Machine-learning estimates, not calculations

tetragonal indium(101) deposited on hexagonal potassium arsenide (0001)
functional: ML-estimated r2SCAN+rVV10
remark: this method failed a lab check: work of separation
separation work: 0.7 J m-2

cubic PdGa(100) deposited on trigonal tantalum hemicarbide (10-10)
functional: ML-estimated r2SCAN+rVV10
separation work: 4.28 J m-2